compound  symmetry  method  remark  estimated E_gap [eV]
HfNd6P2S6Te2  P-1  ML-HSE06+D3  4f levels left out  1.03
AlC4N4Tl  I4_1/a  ML-GW (G0W0 from r2SCAN)  -  7.51